| Crystal | Symmetry | Theory | ρ(300 K) [μΩ·cm] |
|---|---|---|---|
| TiSi3C2S2 | P3m1 | ML-DFT-r2SCAN | 30 |